Surrogate-model predictions

I4/mmm TiAl3(001) on P63/mcm Ti5Si3(10-10) by ML-predicted r2SCAN+rVV10 -> work of separation 3.7 J/m²
TaB2(0001) [P6/mmm]/SrTa4O11(10-12) [P6322] junction by ML-predicted r2SCAN+rVV10 (remark: this method failed a lab check: work of separation) -> work of separation 2.68 J/m²
Pt3Si(110) [C2/m]/CoPt(001) [P4/mmm] junction by ML-predicted r2SCAN+rVV10 -> work of separation 4.27 J/m²
ScSb(100) [Fm-3m]/MnPt(101) [P4/mmm] junction by ML-predicted r2SCAN+rVV10 -> work of separation 2.19 J/m²
FeAl6(001) [Cmcm]/InTe(111) [Fm-3m] junction by ML-predicted r2SCAN+rVV10 -> work of separation 1.31 J/m²
LiPb(11-20) [R-3m]/MgBe2N2(10-11) [P-3m1] junction by ML-predicted r2SCAN+rVV10 (remark: this method failed a lab check: work of separation) -> work of separation 0.47 J/m²
LaCu2(10-11) [P6/mmm]/YSe(100) [Fm-3m] junction by ML-predicted r2SCAN+rVV10 -> work of separation 1.27 J/m²
CuAl2(110) [I4/mcm]/Pt(100) [Fm-3m] junction by ML-predicted r2SCAN+rVV10 -> work of separation 5.19 J/m²
AcH2(111) [Fm-3m]/TmMg(100) [Pm-3m] junction by ML-predicted r2SCAN+rVV10 -> work of separation 1.63 J/m²
interface between Ni(111) and monoclinic tungsten trioxide-type WO3(−101) by ML-predicted r2SCAN+rVV10 (remark: this method failed a lab check: a work of adhesion's change between two substrates) -> work of separation 1.01 J/m²
La(0001) [P63/mmc]/LaNbO4(110) [C2/c] junction by ML-predicted r2SCAN+rVV10 (remark: this method failed a lab check: work of separation) -> work of separation 1.23 J/m²
NbN(100) [Fm-3m]/Li(110) [Im-3m] junction by ML-predicted r2SCAN+rVV10 -> work of separation 1.7 J/m²
BaH2(001) [Pnma]/Li2S(111) [Fm-3m] junction by ML-predicted r2SCAN+rVV10 -> work of separation 0.83 J/m²
F-43m InAs(110) on R-3m Ba2PCl(10-14) by ML-predicted r2SCAN+rVV10 -> work of separation 0.61 J/m²
Mo2N(001) [I41/amd]/ZrTe(10-10) [P-6m2] junction by ML-predicted r2SCAN+rVV10 -> work of separation 1.34 J/m²
interface between Sb(0001) and β-NaFeO2-type MgSiN2(100) by ML-predicted r2SCAN+rVV10 (remark: this method failed its lab check) -> work of separation 0.77 J/m²